Within ML-r2SCAN+rVV10, the (120) facet of tetragonal Nb2Cu2B (niobium copper boride) [P4/m] is found to have an E_vac − E_F of 4.36 eV.

amorphous Ho0.8Ca0.2O1.4 on top of gallium nitride was studied in ML-r2SCAN with hybrid band edges (remark: a learned potential made the glass; this method failed a lab check; 4f levels left out), where its conduction band discontinuity ΔE_c (positive if higher in the insulator) equals 1.30 eV.

Within ML-DFT (r2SCAN), Mo in dilute solid solution in cubic Y [P4132] is found to have a heat of solution with respect to the pure elemental solute of 1.29 eV.

Within ML-r2SCAN+rVV10, rhombohedral Ba3NdInS6 (barium neodymium indium sulfide) [R-3c] is found to have an electron band mass of 0.64 m0.

A neutral vacancy on the Co sublattice (VCo) in monoclinic Pt2Ni6CoTa4O3 [C2/m] (Co-rich limit) was studied in ML-DFT (r2SCAN), where its ΔE_f equals 1.18 eV.

Within ML-r2SCAN+rVV10, monoclinic La2AlSe5 (lanthanum aluminum selenide) [P21] is found to have a bulk modulus B_0 of 56 GPa.

Within ML-hybrid DFT (HSE06), monoclinic Ba2TeO5 [C2] is found to have a predicted E_g of 4.10 eV.

hexagonal Hf5Si3(0001)/cubic yttrium oxide (110) was studied in ML-r2SCAN+rVV10 (remark: this method failed a lab check), where its work of separation W_sep equals 2.10 J m-2.

Within ML-hybrid DFT (HSE06), monoclinic Zn2CeRhO6 (zinc cerium rhodium oxide) [P21/c] is found to have a predicted E_g of 1.38 eV.

Er3Si5 on AlGaN2(10-10) was studied in ML-r2SCAN with HSE06 band edges (remark: this method failed a lab check; 4f levels left out), where its electron barrier height equals 1.55 eV.

Within ML-DFT (r2SCAN), a BeSr gate on amorphous alumina (remark: a learned potential made the glass; this method failed a lab check) is found to have a Φ_m,eff of 3.24 eV.

(Al2O3)0.57(Y2O3)0.43 glass was studied in ML-r2SCAN+rVV10 (remark: a learned potential made the glass), where its volumetric mass density equals 4.11 g/cm³.